Estimated by a model fitted to DFT

{"formula": "Fm-3m Co2MnGa(110) on Pm-3m BaSnO3(110)", "xc": "ML-estimated r2SCAN+rVV10", "remark": "this method failed a lab check: work of separation", "work per unit area to separate the interface into two free surfaces [J m-2]": 2.3}
{"formula": "Hf(0001) on YAlO3(001) (orthorhombic perovskite structure)", "xc": "ML-estimated r2SCAN+rVV10", "remark": "this method failed a lab check: a work of adhesion's change between two substrates", "reversible work per unit area to separate the interface into two free surfaces [J m-2]": 2.44}
{"formula": "film of Fe₂B(101) on TaP(103)", "xc": "ML-estimated r2SCAN+rVV10", "work per unit area to separate the interface into two free surfaces [J m-2]": 3.07}
{"formula": "P2/c ScNbO4(110) on F-43m CdS(110)", "xc": "ML-estimated r2SCAN+rVV10", "work per unit area to separate the interface into two free surfaces [J m-2]": 0.49}
{"formula": "film of Bi(0001) on Pr₂O₂Te(101)", "xc": "ML-estimated r2SCAN+rVV10", "remark": "this method failed a lab check: work of separation", "work per unit area to separate the interface into two free surfaces [J m-2]": 0.43}
{"formula": "film of KDyS₂(0001) on AlInN₂(010) [wurtzite (10-10)]", "xc": "ML-estimated r2SCAN+rVV10", "work per unit area to separate the interface into two free surfaces [J m-2]": 0.45}
{"formula": "I-42d AgGaSe2(103) on F-43m ZnTe(110)", "xc": "ML-estimated r2SCAN+rVV10", "work per unit area to separate the interface into two free surfaces [J m-2]": 0.38}
{"formula": "Fm-3m Pt(111) on P63/mmc Co(10-10)", "xc": "ML-estimated r2SCAN+rVV10", "work per unit area to separate the interface into two free surfaces [J m-2]": 4.62}
{"formula": "film of Na(111) on Th₃N₄(0001)", "xc": "ML-estimated r2SCAN+rVV10", "remark": "this method failed a lab check: work of separation", "work per unit area to separate the interface into two free surfaces [J m-2]": 0.6}
{"formula": "film of NdCd(110) on MgPd(111)", "xc": "ML-estimated r2SCAN+rVV10", "work per unit area to separate the interface into two free surfaces [J m-2]": 2.48}
{"formula": "Pt(111) on top of cuprite-type Cu₂O(111)", "xc": "ML-estimated r2SCAN+rVV10", "remark": "this method failed a lab check: a work of adhesion's change between two substrates", "reversible work per unit area to separate the interface into two free surfaces [J m-2]": 2.32}
{"formula": "P63/mmc Zn(10-10) on P63/m LaBr3(11-20)", "xc": "ML-estimated r2SCAN+rVV10", "remark": "this method failed a lab check: work of separation", "work per unit area to separate the interface into two free surfaces [J m-2]": 0.27}